Properties predicted by machine learning for real and hypothetical materials

crystal & space group & functional & cohesive energy [eV/atom] \\
\hline
As$_{2}$BaHg & No. 63 & ML-r²SCAN+rVV10 & 3.0 \\
Lu2Si2O7 & P-1 & ML-DFT (r2SCAN) & 6.9 \\
BeCaCu$_{2}$P$_{2}$ & No. 164 & ML-DFT (r2SCAN) & 4.0 \\
Cr$_{2}$Li$_{3}$Te$_{6}$U & No. 12 & ML-r²SCAN+rVV10 & 3.6 \\
Ag$_{2}$Al$_{2}$Hg$_{4}$Se$_{11}$SiZn & No. 100 & ML-r²SCAN+rVV10 & 3.0 \\
Cs$_{4}$O$_{17}$Pu$_{3}$Si$_{4}$ & No. 12 & ML-DFT (r2SCAN) & 5.8 \\
Al2Ti3Sn3 & P63/mcm & ML-DFT (r2SCAN) & 4.1 \\
BaAg2TiF8 & P2/m & ML-DFT (r2SCAN) & 4.6 \\
F$_{6}$MgNaRb$_{2}$ & No. 225 & ML-DFT (r2SCAN) & 3.9 \\
Ag$_{2}$O$_{4}$RaSn & No. 23 & ML-DFT (r2SCAN) & 4.1 \\
As$_{3}$Ba$_{2}$S$_{12}$SrTl$_{3}$ & No. 11 & ML-r²SCAN+rVV10 & 3.8 \\
As$_{2}$ClH$_{5}$O$_{7}$ & No. 14 & ML-r²SCAN+rVV10 & 3.7 \\